Machine-learning estimates for known or invented materials:

[ML-r2SCAN+rVV10] amorphous HfO2–Y2O3–TiO2 (56.3 mol% HfO2, 19.8 mol% Y2O3, 24 mol% TiO2) (remark: a learned potential made the glass): Young's modulus (Y) = 133 GPa
[ML-r²SCAN] CsBa3SnAu6F27 [#1], at 300 K: monoisotopic lattice thermal conductivity = 0.59 W/m-K
[ML-r2SCAN+rVV10] amorphous Si9Sb54Te37 (at.%) (remark: a learned potential made the glass): Young's modulus (Y) = 24.6 GPa
[ML-r2SCAN+rVV10] amorphous B32Ge29S39 (remark: a learned potential made the glass): mass density (ρ) = 3.26 g cm⁻³
[ML-r2SCAN and r2SCAN+rVV10] K4AuOBr [#2]: static εr = 7.8
[ML-HSE06 + SOC] ZnxCd1−xTe (x = 0.25)/ZnxCd1−xTe (x = 0.4375) heterojunction (substrate: CdTe(110)) (remark: this method failed a lab check): conduction-band edge of Zn0.4375Cd0.5625Te above that of Zn0.25Cd0.75Te = 0.02 eV
[ML-r²SCAN] amorphous SiO2–Al2O3–SrO–Y2O3 (52.4 mol% SiO2, 18.3 mol% Al2O3, 25.6 mol% SrO, 3.7 mol% Y2O3) (remark: a learned potential made the glass): formation energy per atom (ΔEf) = -3.16 eV per atom
[ML-r²SCAN] amorphous Ga2O3–SrO–Al2O3 (51.7 mol% Ga2O3, 33.3 mol% SrO, 15 mol% Al2O3) (remark: a learned potential made the glass): formation energy per atom (ΔEf) = -2.59 eV per atom
[ML-r²SCAN] SrMg4Ga2 [#65]: ΔEf = -0.26 eV per atom
[ML-r2SCAN+rVV10] I4/m Ta4N5(001) on Pm-3m MgAg(110) (remark: this method failed a lab check): work of separation = 1.53 J m⁻²
[ML-r2SCAN+U] SrCo2As2O8 [#12]: electron band mass = 0.46 m₀
[ML-r²SCAN] interface between ScCu2Ga and CdSe(000-1): interfacial energy γ = -0.97 J m⁻²
[ML-r²SCAN] interface between PdCoO2 and GaN(000-1): interfacial energy γ = -1.70 J m⁻²
[ML-r2SCAN+rVV10] HgScIO6 [#149]: incompressibility = 118 GPa
[ML-r²SCAN] Y3Hf2Sc3Co2Sn6 [Cmcm]: incompressibility = 86 GPa
[ML-r2SCAN+rVV10] (10-1)-oriented In8SiGe7As8O48 surface [#10]: γ_surf = 1.38 J m⁻²
[ML-r2SCAN+rVV10] amorphous Ge5Te44Se51 (at.%) (remark: a learned potential made the glass): mass density (ρ) = 5.02 g cm⁻³
[ML-r²SCAN] B in Ta at 700 K: free energy of solute segregation to grain boundaries = -2.59 eV
[ML-r²SCAN] Yb2Pu3B10Ru5 [P63/mmc]: shear modulus of elasticity = 114 GPa
[ML-r²SCAN] NaCdAs [#216]: electrical resistivity at 300 K = 49 micro-ohm cm
[ML-r2SCAN+rVV10] CsCuIBr6 [#1]: electron band mass = 8.8 m₀
[ML-r2SCAN+rVV10 with HSE06 band edges] Rb4NaLiAl2P4 [#1], Al monovacancy, in the growth that favours it most (remark: further charges may be stable): E_form (EF at midgap) = 1.80 eV
[ML-r²SCAN] Hf3CoGa3 [#12]: ΔEf = -0.52 eV per atom
[ML-r²SCAN] (01-18)-oriented AgRuO2 surface [#166]: γ_surf = 1.14 J m⁻²